Properties predicted by machine learning for known or invented materials (not first-principles results).

compound	space group	case	theory	remark	result
C14H22N8O12	R32, No. 155	-	ML-r2SCAN+rVV10 shifted to the HSE06 gap	-	c-axis refractive index at 589 nm 1.66
CePdAs	P63/mmc	-	ML-r2SCAN meta-GGA	-	lowest plasmon excitation energy 13.8 eV
TbScO3 (terbium scandate)	Pnma, No. 62	-	ML-r2SCAN meta-GGA	-	longitudinal acoustic velocity 6.68 km s⁻¹
ZrCo4Pt	F-43m, No. 216	-	ML-r2SCAN meta-GGA	-	θD 329 K
AlOCl (aluminium oxychloride)	Pmmn, No. 59	-	ML-HSE06 hybrid DFT	-	optical birefringence 0.125
V5In2Pt3O19	Amm2, No. 38	-	ML-HSE06 hybrid DFT	-	average volume per atom 11.7 Å^3/atom
Ba4Zn8SiGe7O28	Pnma, No. 62	-	ML-r2SCAN meta-GGA	-	bulk modulus B 87 GPa
GaSb4F13	I-4, No. 82	vacancy on the Sb sublattice (V_Sb), in the growth limit that most favours this defect	ML-r2SCAN with HSE06 band edges	further charges may be stable	ΔEf(q = +2) with the Fermi energy at the VBM 1.29 eV
Ti3Zn3Fe2Pt3Rh	R-3m, No. 166	-	ML-r2SCAN meta-GGA	-	ε2^inter(5 eV) 9.4
Tl2CaTa2O7	C2/m, No. 12	(001) surface plane	ML-r2SCAN meta-GGA	-	position of filled surface states above the valence band edge 0.103 eV
Pbcn BiVO4 (001) with a Cmcm TiSi2 (001) overlayer	-	-	ML-r2SCAN+rVV10 with HSE06 band edges	this method failed a lab check	p-SBH 3.21 eV
Nb2MoFe	P4/mmm, No. 123	-	ML-r2SCAN meta-GGA	-	ρλ figure of merit along the worst transport axis 11.8 ×10⁻¹⁶ Ω m²